Machine-learning estimates, not calculations

ZrCoBi(100) on a ZnTe(110) substrate by estimated r2SCAN+rVV10 -> interfacial work of separation 1.04 J m-2
P42/nmc Nb4O5(100) on Pm-3m ScPt(110) by estimated r2SCAN+rVV10 -> interfacial work of separation 3.28 J m-2
Ta₄AlC₃(0001) on an Ir(111) substrate by estimated r2SCAN+rVV10 -> interfacial work of separation 6.23 J m-2
P63/mmc LiO(10-10) on Pnnm Bi2O2S(110) by estimated r2SCAN+rVV10 -> interfacial work of separation 0.43 J m-2